# Neural-network predictions for real and hypothetical materials

[ML-r2SCAN] AlSc₉Fe₂ (P4/mmm): bulk resistivity times mean free path along the axis where the product is largest = 40.9 ×10⁻¹⁶ Ω m²
[ML-r2SCAN with HSE06 band edges] YCoO3 (Pnma), V on Co's site (remark: further charges may be stable): (+1/0) charge transition level below the CBM = 1.08 eV
[ML-r2SCAN shifted to the HSE06 gap] CuMg2AlO6 (R3): ordinary-ray index of refraction at a wavelength of 589 nm = 3.19
[ML-r2SCAN+rVV10] glassy Zn–Ca–O (41.5 at.% Zn, 8.5 at.% Ca and 50 at.% O) (remark: a learned potential made the glass): average number of nearest neighbors per cation = 4.26